ML estimates for possibly hypothetical materials (not simulated directly):

compound & space group & system & method & remark & result \\
\hline
Si1−xSnx (x = 0.03125)/Si0.875Ge0.0625Sn0.0625 heterojunction, pseudomorphic on Si(001) & - & - & ML-HSE06 + SOC & this method failed a lab check & electron barrier from the first layer into the second 0.00 eV \\
B2O4Sn & Pbcn & - & ML-DFT-HSE06 & - & electronic permittivity 3.49 \\
MnO5Te & P-1 & - & ML-r2SCAN+U & - & predicted band gap 0.81 eV \\
Be2CdTe5Zn2 & C2 & - & ML-DFT-HSE06 & - & predicted band gap 2.69 eV \\
SmSeF & P63/mmc & (0001) surface & ML-DFT-r2SCAN & - & surface energy 0.72 J/m² \\
CoCuFeNiO4 & Pbca & - & ML-r2SCAN+U+rVV10 & - & predicted band gap 1.31 eV \\
BiHo2O9Sr2Y & R3 & - & ML-DFT-r2SCAN & - & mean electron effective mass 0.73 electron masses \\
In2AsP(110) contacted by HfRh3 & - & - & ML-DFT-r2SCAN & - & interface energy 0.23 J/m² \\
YTaO4(010)/Sb(0001) interface & - & - & ML-r2SCAN+rVV10 with HSE06 band edges & - & electron barrier 1.52 eV \\
Ra3In2O6 & I4/mmm & (001) surface, from the bulk band edges & ML-r2SCAN+U & - & ionization potential 4.20 eV \\
amorphous Si68Co32 oxynitride with 45% N & - & - & ML-r2SCAN+rVV10 & a learned potential made the glass & Young's modulus 136 GPa \\
NaO21Sr3Ta3Ti5 & I4/m & - & ML-DFT-r2SCAN & - & mean lattice thermal conductivity with one isotope of each element at 300 K by the Boltzmann equation in r2SCAN 2.24 W/(m K) \\
a-Ta–Ga–Te (16 at.% Ta, 15 at.% Ga and 69 at.% Te) & - & - & ML-r2SCAN+D3 & a learned potential made the glass & formation energy -0.26 eV/atom \\
a-Ti–Co–Te (38 at.% Ti, 27 at.% Co and 35 at.% Te) & - & - & ML-DFT-r2SCAN & a learned potential made the glass & formation energy -0.33 eV/atom \\
In0.5Ga0.5As0.5625Sb0.4375/InxGa1−xAs (x = 0.8125) heterojunction, pseudomorphic on InP(001) & - & - & ML-HSE06 + SOC & this method failed a lab check & hole barrier from the first layer into the second 0.43 eV \\
Ac2CaSb4Sr & P4mm & (102) facet & ML-r2SCAN+rVV10 & - & surface energy 0.73 J/m² \\
Ag2NiO2 & Cmc2_1 & - & ML-r2SCAN+U & - & mean electron effective mass 0.65 electron masses \\
largely disordered TcOs/a-Al2O3 gate stack, interfacial oxygen 4.5 nm⁻² & - & - & ML-DFT-r2SCAN & a learned potential made the glass; this method failed a lab check & effective work function 5.12 eV \\
Cr & P6/mmm & dilute Pt solute & ML-DFT-r2SCAN & - & heat of solution from its element -0.47 eV \\
Bi2O4S & Fddd & (010) facet, from the bulk band edges & ML-DFT-HSE06 & - & ionization potential 6.12 eV \\
In2S5Si & P-1 & - & ML-DFT-HSE06 & - & electronic permittivity 5.96 \\
amorphous As81Ge19 oxide & - & - & ML-r2SCAN with HSE06's shift & a learned potential made the glass; this method failed a lab check & predicted Tauc gap 4.35 eV \\
Cu(110)/CuBSe2(103) interface & - & - & ML-r2SCAN+rVV10 with HSE06 band edges & this method failed a lab check & electron barrier 1.59 eV \\
FeS2 & Pnnm & As-for-S substitution & ML-r2SCAN with HSE06 band edges & further charges may be stable & transition level above valence band (+1/0) 0.41 eV \\